ML estimates for known or invented materials (not simulated directly):

Fm-3m SrF2(110) on P42/nmc HgI2(001) by ML-r2SCAN+rVV10 → interface dipole -0.1 eV
La2 Po1 Te3 (P-4m2, No. 115) by ML-r2SCAN+rVV10 → reflectance (dip in reflectance) 22 %